Estimates from a network trained on simulations for materials that may not exist (not simulated directly)

ML-r²SCAN+U gives Fe2AlO4 in C2/c a lattice vibrational free energy at 1000 K of -176 meV/atom.
ML-r²SCAN gives BaSiGe₃ in I4mm a Debye temperature ΘD based on the mean phonon frequency ⟨ω⟩ of 290 K.
ML-r²SCAN predicts that ordered HgSe₀.₂₅S₀.₇₅ in P3₁21 has an electron effective mass along c of 0.3 m_e.
ML-r²SCAN+rVV10 predicts that Rb₂BiCl₃F₂ in P1̄ has a predicted direct gap Eg,dir with spin-orbit coupling included of 3.6 eV.